# ML estimates for materials that may not exist

ML-DD-RSH-CAM with spin-orbit coupling run on NaCaAs (Pnma) finished: estimated energy band gap = 2.28 eV
ML-DFT-HSE06 run on C10H12N2O5Te (P21) finished: estimated energy band gap = 3.95 eV
ML-DFT-HSE06 run on C6H6N9Na3O3 (P-62c) finished: estimated energy band gap = 5.37 eV
ML-DFT-HSE06 run on Na2Si2H (C2/c) finished: estimated energy band gap = 1.06 eV